Surrogate-model predictions

Crystal; Case; Method; Remark; Result
alpha-quartz SiO2; first-neighbour pair formed by O occupying one Si site and one Cu atom in an interstitial position; ML-HSE06; shallow levels aren't counted; position of the -1/-2 level above the VBM 7.36 eV
4H-SiC; Al on Si's site next to Sb on C's site; ML-HSE06; shallow levels aren't counted; +1/0 ionization level above the VBM 0.67 eV
monoclinic HfO2; C_O-Be_i complex; ML-HSE06; -; binding energy (positive if they attract) (between neutral defects) 5.33 eV
β-Ga2O3; Zr-on-Ga substitution and one Ta atom in place of a host Ga atom side by side; ML-HSE06; -; binding energy of the pair in charge state +3 -0.61 eV
α-Al2O3; complex of Na at a site normally held by Al and a single Cr interstitial at nearest-neighbour separation; ML-HSE06; shallow levels aren't counted; transition level above valence band (0/-1) 4.57 eV
wurtzite GaN; substitutional P on the Ga sublattice paired with a Ga atom at an interstitial site; surrogate HSE06; -; binding energy in the neutral charge state 2.38 eV
zinc-blende SiGe; vanadium interstitial defect adjacent to a phosphorus atom occupying a silicon lattice site, an ordered alloy; ML-predicted DFT-HSE06; -; binding energy (positive if they attract) (between neutral defects) 0.51 eV